Surrogate-model predictions

Fm-3m Au(100) on top of Pm-3m BaNbO<sub>3</sub>(100) was studied in ML-r2SCAN+rVV10, where its work per unit area to separate the interface into two free surfaces equals 1.91 J/m². R-3m Sr<sub>2</sub>NBr(10-11) on top of R-3m SnSb<sub>2</sub>Te<sub>4</sub>(0001) was studied in ML-r2SCAN+rVV10, where its work per unit area to separate the interface into two free surfaces equals 0.41 J/m². P6<sub>3</sub>/mmc Ta<sub>2</sub>AlC(0001) on top of P4/mmm Sr<sub>2</sub>Nb<sub>5</sub>O<sub>9</sub>(001) was studied in ML-r2SCAN+rVV10, where its work per unit area to separate the interface into two free surfaces equals 2.15 J/m². Pm-3m YbHg(110) on top of P-31c Ti<sub>6</sub>O(0001) was studied in ML-r2SCAN+rVV10, where its work per unit area to separate the interface into two free surfaces equals 2.86 J/m².